crystal & space group & case & functional & remark & result \\
\hline
Mg2Fe4Cu2Au & P63/mmc & - & ML-r²SCAN & - & ħω_p 4.38 eV \\
Nb₂Mn₄S₉ & P-3c1, trigonal & - & ML-r2SCAN+U and HSE06 & - & ε(0) 25.0 \\
ordered Ga₀.₂₅Al₀.₇₅Sb & P-43m, cubic & beryllium substituting for gallium (BeGa) & ML-DD-RSH-CAM & further charges may be stable & ε(0/-1) − Ev 0.01 eV \\
MoNpBa₂O₆ & Fm-3m, cubic & - & ML-r2SCAN+U & - & formation energy from the elements -3.07 eV per atom \\